Output of a DFT surrogate for materials that may not exist (not calculations):

We ran ML-r²SCAN+rVV10 with HSE06 band edges on trigonal PtSe2 (0001) on top of tetragonal GeO2 (100) (remark: this method failed a lab check) and found that its n-type Schottky barrier height is -0.07 eV.

When NaIrO4 (P-1, triclinic) is calculated with ML-HSE06, the predicted energy band gap is 1.82 eV.

When Pm-3n Mo3Ge(100) on I4/mmm SrO2(001) is calculated with ML-r²SCAN+rVV10 with HSE06 band edges (remark: this method failed a lab check), the n-type Schottky barrier height is 3.10 eV.

We ran ML-r²SCAN+rVV10 with HSE06 band edges on orthorhombic Cs2S (100) on cubic BN (111)B, coincidence cell 2 and found that its hole barrier from Cs2S into BN is 0.03 eV.

We ran ML-r²SCAN on a neutral Co vacancy in MnCo3Sn2 (Pm-3m) (Co-rich) and found that its formation enthalpy is 0.06 eV.

We ran ML-r²SCAN+rVV10 on a (101)-oriented surface of Ba3BAsS7 (Pnma, orthorhombic) and found that its ionization potential is 4.82 eV.

We ran ML-r²SCAN+rVV10 on the (001) surface of AuGe3Bi (C2/m) and found that its workfunction is 4.29 eV.

We ran an ML model of a dielectric-dependent hybrid with spin–orbit coupling on the β-Al0.5In0.25Ga1.25O3–β-Al1.5In0.25Ga0.25O3 heterointerface, strained to β-Al0.25Ga1.75O3 (010) (remark: this method failed a lab check) and found that its hole barrier from β-Al0.5In0.25Ga1.25O3 into β-Al1.5In0.25Ga0.25O3 is 0.30 eV.